Neural-network predictions for real and hypothetical materials (not calculations).

| Crystal | Space group | Method | ρλ along the most favorable axis [×10⁻¹⁶ Ω m²] |
|---|---|---|---|
| Pd2PrP2 | P6_3/mmc, #194 | ML-r2SCAN | 14.6 |
| GaAgPd4 | Cmmm, #65 | ML-r2SCAN | 10.9 |
| Sr8InSi2 | Imm2 | ML-r2SCAN | 60.9 |
| Au2Ag6Sb | Immm, #71 | ML-r2SCAN | 13.1 |
| La3SbPN | Imm2, #44 | ML-r2SCAN+rVV10 | 422 |
| Ni5Si | C2/m, #12 | ML-r2SCAN | 7.9 |
| K3SrOs2O9 | P-3m1 | ML-r2SCAN+U | 39.5 |
| Cr2WTa | P2/m, #10 | ML-r2SCAN | 9.3 |